Estimates from a network trained on simulations for possibly hypothetical materials (not simulated directly).

We ran ML-r2SCAN + spin-orbit coupling on monoclinic Na2CdSi2O6 (space group C2/c) and found that its SOC-induced valence-band spin splitting is 0.0 meV.

We ran ML-r2SCAN + spin-orbit coupling on monoclinic Ge2H8N10O4 (space group P21/c) and found that its SOC-induced valence-band spin splitting is 0.0 meV.